{"compound": "HgxCd1−xTe (x = 0.6875)/HgxMg1−xTe (x = 0.6875) heterostructure, coherently strained to (001)-oriented CdTe", "method": "ML-HSE06 + spin-orbit coupling", "remark": "this method failed a lab check", "ΔEv (first layer relative to the second layer) [eV]": 0.17}
{"compound": "Si1−xGex (x = 0.75)/Zn0.875Mg0.125S0.375Se0.625 heterostructure, coherently strained to (001)-oriented Si0.75Ge0.25", "method": "ML-HSE06 + spin-orbit coupling", "remark": "this method failed a lab check", "ΔEv (first layer relative to the second layer) [eV]": 1.61}
{"compound": "Si0.125Ge0.8125Sn0.0625/InxGa1−xP (x = 0.375) heterostructure, coherently strained to (110)-oriented In0.3125Ga0.6875P", "method": "ML-HSE06 + spin-orbit coupling", "remark": "this method failed a lab check", "ΔEv (first layer relative to the second layer) [eV]": 1.11}
{"compound": "AlAs1−xSbx (x = 0.9375)/AlxGa1−xSb (x = 0.9375) heterostructure, coherently strained to (110)-oriented GaAs", "method": "ML-HSE06 + spin-orbit coupling", "remark": "this method failed a lab check", "ΔEv (first layer relative to the second layer) [eV]": -0.08}
{"compound": "InAs/Cd0.6875Mg0.3125S0.625Se0.375 heterostructure, coherently strained to (001)-oriented InP", "method": "ML-HSE06 + spin-orbit coupling", "remark": "this method failed a lab check", "ΔEv (first layer relative to the second layer) [eV]": 1.48}
{"compound": "GaSb/InxAl1−xAs (x = 0.3125) heterostructure, coherently strained to (001)-oriented ZnTe", "method": "ML-HSE06 + spin-orbit coupling", "remark": "this method failed a lab check", "ΔEv (first layer relative to the second layer) [eV]": 0.81}
{"compound": "In0.3125Ga0.6875N/In0.1875Al0.8125N on AlN(0001)", "method": "ML-HSE06 + spin-orbit coupling", "remark": "this method failed a lab check", "ΔEv (first layer relative to the second layer) [eV]": 0.72}
{"compound": "ZnxCd1−xSe (x = 0.25)/Zn0.375Cd0.625S0.4375Se0.5625 heterostructure, coherently strained to (001)-oriented GaSb", "method": "ML-HSE06 + spin-orbit coupling", "remark": "this method failed a lab check", "ΔEv (first layer relative to the second layer) [eV]": 0.06}
{"compound": "Al0.4375Ga0.5625As0.375P0.625/In0.0625Ga0.9375As on GaAs(001)", "method": "ML-HSE06 + spin-orbit coupling", "remark": "this method failed a lab check", "ΔEv (first layer relative to the second layer) [eV]": -0.47}
{"compound": "In0.3125Al0.3125Ga0.375As0.75Sb0.25/In0.25Al0.6875Ga0.0625As heterostructure, coherently strained to (001)-oriented InAs", "method": "ML-HSE06 + spin-orbit coupling", "remark": "this method failed a lab check", "ΔEv (first layer relative to the second layer) [eV]": 0.31}
{"compound": "Si/Al0.25Ga0.75As0.375P0.625 heterostructure, coherently strained to (001)-oriented Ge", "method": "ML-HSE06 + spin-orbit coupling", "remark": "this method failed a lab check", "ΔEv (first layer relative to the second layer) [eV]": 0.18}
{"compound": "Zn0.125Mg0.875S0.875Te0.125/Ge heterostructure, coherently strained to (001)-oriented GaAs", "method": "ML-HSE06 + spin-orbit coupling", "remark": "this method failed a lab check", "ΔEv (first layer relative to the second layer) [eV]": -2.09}
{"compound": "InxGa1−xAs (x = 0.875)/GaAs1−xSbx (x = 0.5) heterostructure, coherently strained to (001)-oriented InP", "method": "ML-HSE06 + spin-orbit coupling", "remark": "this method failed a lab check", "ΔEv (first layer relative to the second layer) [eV]": -0.26}
{"compound": "Zn0.6875Mg0.3125Se/AlAs on GaP0.75Sb0.25(001)", "method": "ML-HSE06 + spin-orbit coupling", "remark": "this method failed a lab check", "ΔEv (first layer relative to the second layer) [eV]": -0.70}
{"compound": "GaAs0.625Sb0.375/GaAs0.625P0.375 on Ge(110)", "method": "ML-HSE06 + spin-orbit coupling", "remark": "this method failed a lab check", "ΔEv (first layer relative to the second layer) [eV]": 0.70}
{"compound": "ZnxMg1−xS (x = 0.3125)/AlAs1−xPx (x = 0.3125) heterostructure, coherently strained to (110)-oriented GaSb", "method": "ML-HSE06 + spin-orbit coupling", "remark": "this method failed a lab check", "ΔEv (first layer relative to the second layer) [eV]": -1.50}